Surrogate-model predictions

Compound	Symmetry	System	Theory	Result
rutile SnO2	-	0 state of C_int	surrogate r2SCAN	long-range migration barrier 1.61 eV
Y3Al5O12	-	mobile interstitial Sb in the -1 charge state, garnet	estimated r2SCAN	long-range migration barrier 0.73 eV
InGaAs2	-	interstitial Si atom [0], ordered zinc-blende	ML-predicted r2SCAN	migration enthalpy 0.64 eV
zinc-blende BAs	F$\bar{4}$3m	interstitial vanadium diffusion, neutral	surrogate r2SCAN meta-GGA	migration barrier 2.64 eV